Estimates for ideal, clean interfaces

formula	theory	remark	result
hexagonal Pt₂B(101̄0)/hexagonal MoSe₂(0001)	ML-r2SCAN+rVV10	this method failed a lab check: work of separation	work of separation (WoS) 0.85 J/m²
Pd(001) deposited on N-terminated Ti₃AlN(001)	ML-r2SCAN+rVV10	this method has passed no lab check, and failed one on pairs that react	interfacial cleavage energy 4.08 J/m²
cubic Nb₃Pt(110)/orthorhombic Fe₃Al₂Si₄(010)	ML-r2SCAN+rVV10	-	work of separation (WoS) 4.22 J/m²
cubic CoAl(110)/L12 NbRh₃(100)	ML-r2SCAN+rVV10	-	work of separation (WoS) 4.7 J/m²
cubic LuMg(110)/rhombohedral HgIn(011̄2)	ML-r2SCAN+rVV10	-	work of separation (WoS) 2.07 J/m²
Fe(110) on Mo2N(101) (anti-anatase structure)	ML-r2SCAN+rVV10	this method has passed no lab check, and failed one on pairs that react	interfacial cleavage energy 3.93 J/m²
orthorhombic PtGe₂(010)/tetragonal AgIn₅Se₈(001)	ML-r2SCAN+rVV10	this method failed a lab check: work of separation	work of separation (WoS) 0.62 J/m²
Pm-3m TiRe(110) on P6/mmm YCu5(0001)	ML-r2SCAN+rVV10	-	work of separation (WoS) 3.94 J/m²
fcc Cu(111)/fcc Al(111)	ML-r2SCAN+rVV10	-	work of separation (WoS) 2.98 J/m²
L21 Co₂FeAl(111)/trigonal PtS₂(0001)	ML-r2SCAN+rVV10	this method failed a lab check: work of separation	work of separation (WoS) 2.24 J/m²
orthorhombic Cr₃C₂(001)/orthorhombic Sb₂Se₃(100)	ML-r2SCAN+rVV10	this method failed a lab check: work of separation	work of separation (WoS) 2.25 J/m²
P63/mmc Zr(10-10) on P63/mmc VP(10-10)	ML-r2SCAN+rVV10	-	work of separation (WoS) 3.76 J/m²
CsCl-type PrHg(110)/hexagonal Ru(101̄1)	ML-r2SCAN+rVV10	-	work of separation (WoS) 3.48 J/m²
La(001) deposited on Nb-terminated Nb₂AlC(0001)	ML-r2SCAN+rVV10	this method has passed no lab check, and failed one on pairs that react	interfacial cleavage energy 2.89 J/m²
TiAl(101) on CoSi(001) (FeSi structure)	ML-r2SCAN+rVV10	this method has passed no lab check, and failed one on pairs that react	interfacial cleavage energy 3.74 J/m²
Pm-3m YZn(110) on P21/m Nb2Se3(10-1)	ML-r2SCAN+rVV10	-	work of separation (WoS) 1.91 J/m²
P42/mnm IrO2(100) on R-3m Y2C(10-14)	ML-r2SCAN+rVV10	-	work of separation (WoS) 4.27 J/m²
hexagonal LaZn₅(101̄0)/orthorhombic CoGe₂(111)	ML-r2SCAN+rVV10	-	work of separation (WoS) 2.39 J/m²
tetragonal Sn(110)/tetragonal Ti₅Si₄(100)	ML-r2SCAN+rVV10	-	work of separation (WoS) 2.38 J/m²
Ga(010) deposited on LaGaO₃(100)	ML-r2SCAN+rVV10	this method failed a lab check: a work of adhesion's change between two substrates	interfacial cleavage energy 1.24 J/m²
cubic ScAl₃(100)/cubic LuS(100)	ML-r2SCAN+rVV10	-	work of separation (WoS) 1.54 J/m²
C2/m TaAs2(20-1) on Cmcm VB(111)	ML-r2SCAN+rVV10	-	work of separation (WoS) 2.69 J/m²
Ba(110) deposited on ScPO₄(100)	ML-r2SCAN+rVV10	this method failed a lab check: a work of adhesion's change between two substrates	interfacial cleavage energy 0.81 J/m²
cubic LaPt₂(110)/monoclinic Pd₅B₂(100)	ML-r2SCAN+rVV10	-	work of separation (WoS) 2.67 J/m²